Note: every value here is a machine-learned estimate of the named method's result; none was calculated or measured. Some random noise has been added.

The entry for a complex of the Mn interstitial and a single Pd atom replacing Ge at nearest-neighbour separation in SiGe, ordered as zinc blende (the real alloy is random) records the surrogate HSE06 neutral-pair binding energy (positive when the pair is more stable than its separate neutral parts) as 1.7 eV.
Surrogate r2SCAN | a film of Ta(110) on Ti5Si3(10-10) (Mn5Si3 structure) with 14.5 atoms/nm² of B at the interface (remark: not checked against measurements) | work of separation after relaxation | about 4.2 J/m²
In the case of TiN(001) on Si-ended A15-type V3Si(111) with 0.42 ML of N between them (remark: this method has passed no lab check, and failed one on pairs that react), the work of separation (relaxed separated slabs minus the joined interface, per unit area, with the impurity on its preferred side) from surrogate r2SCAN+rVV10 is about 1.0 J/m².
Within the surrogate HSE06 approximation, the neutral-pair binding energy for the first-neighbour pair formed by a single Ge vacancy and C occupying one Si site in SiGe takes the value -0.04 eV.
The surrogate r2SCAN result for the interfacial work of separation of Ru(0001) bonded to Si-ended X1 oxyorthosilicate-type La2SiO5(010) with 1.6e14 C atoms per square centimetre in between (remark: not checked against measurements) is about 0.7 J/m2.
With exchange and correlation described by surrogate HSE06, the binding energy (cost of moving the two defects far apart, all species neutral) for one Sb atom in place of a host O atom in the first coordination shell of the Sb-on-Al substitution in Al2O3 (C2/m) is about 4.49 eV.
We consider a layer of Mg(0001) on a substrate of Ti-ended 211 MAX-type Ti2AlN(0001) with a sheet density of 1.1e15 F atoms per cm² sandwiched between them (remark: this method has passed no lab check, and failed one on pairs that react), for which the surrogate r2SCAN+rVV10 relaxed separation work (lower of the values for leaving the impurity on the film or on the substrate) is 0.5 J/m².
The pairing energy (isolated neutral defects minus neutral pair, positive if bound) that surrogate HSE06 assigns to the 1NN complex of a single Pd interstitial with O at a site normally held by S in ZnS is 1.2 eV.
For the Ru_Zn substitutional defect and Bi on the S sublattice side by side in zinc-blende ZnS, we find the surrogate HSE06 neutral-pair binding energy (positive when the pair is more stable than its separate neutral parts) to be 3.8 eV.
The association energy (energy released on pairing, with all species neutral) that surrogate HSE06 assigns to substitutional Zn on the Hf site adjacent to the O monovacancy in Hf0.5Zr0.5O2 in hafnia's polar orthorhombic form, with Hf and Zr in alternate (001) planes is about 6.0 eV.
Density functional theory with surrogate r2SCAN puts the relaxed interfacial work of separation for CuAu(101)/cuprite-type Cu2O(111) with 2.2e14 O atoms per square centimetre between film and substrate (remark: not checked against measurements) at about 0.93 J/m2.
For reference, the surrogate HSE06 pairwise binding energy for a defect pair in silicon with a single Li interstitial next to a single Sr atom replacing Si (remark: all defects neutral) is 2.2 eV.
At the surrogate r2SCAN level, the segregation energy (energy change on moving the dopant from inside the semiconductor to its most stable interface site) for amorphous Ga2O3 on Si(001) with a single B atom replacing Si at the interface (remark: an idealized interface; a learned potential made the glass) is 0.0 eV.
